Estimates, from a fitted model

For each compound: ML-estimated shear modulus μ [GPa]; ML-estimated polycrystalline bulk modulus [gigapascals]; ML-estimated highest phonon frequency [THz]; ML-estimated mean atomic volume [Å³/atom]
La0.75Y0.25ClO: 40, 80, 14.9, 18.79
La2InCu9: 36, 90, 6.88, 16.57
Sr0.976Fe0.011Ca0.003Mg0.001CO3: 30, 64, 47.9, 12.76
Nd4FeSe6O: 30, 72, 9.46, 23.1
MgH4SO6 (space group C2/c): 23, 39, 103, 9.40
LuNbAs: 62, 120, 7.62, 19.68
Mg3Sb1.4925Ga0.0199Bi0.4776Te0.01: 15, 42, 7.60, 26.5
Ca3Mg2Ge4O9: 36, 70, 21.0, 14.78
Cs4SbP3Se7: 7.0, 14, 14.0, 34.5
RbWO3F: 20, 35, 30.1, 16.54
CoCuMo3O8 (space group P6_3mc): 57, 160, 24.2, 10.89
Y0.7Sm0.3: 21, 39, 4.30, 33.0
CoH4Se2O5: 18, 37, 68.4, 11.09
Fe0.52Ni0.48: 76, 170, 8.25, 11.44
GdSn1.4Ge0.6: 34, 64, 5.78, 24.6
Mn2SiH2O5: 39, 80, 70.1, 10.40
BaSi3HgO8: 31, 75, 34.2, 14.58
LiPt3 (space group I4/mcm): 76, 200, 9.03, 14.19
Ti3Si0.26Ge0.74C2: 130, 180, 20.4, 12.20
MnBiRh: 28, 90, 6.05, 20.2
Au5H9 (space group P4_1): 15, 45, 47.2, 11.12
Ca0.43Sr0.57Co1.9As2: 41, 63, 8.42, 17.67
TaVMo: 68, 230, 9.18, 15.86
Mg0.9Pb0.1: 19, 36, 8.03, 23.6
Yb2CaAl2O7: 100, 170, 23.4, 10.94
Be1.92Pd0.08SiO4: 100, 190, 34.1, 9.02
Sr2PdO4: 57, 120, 17.9, 14.03
Cr2Cu7: 51, 130, 7.69, 12.48
CrAsO4: 69, 90, 28.3, 11.32
BaCu4Se2O9: 30, 62, 24.9, 13.73
HgAl2O4: 62, 180, 23.8, 10.84
ScTiV: 34, 90, 8.11, 18.53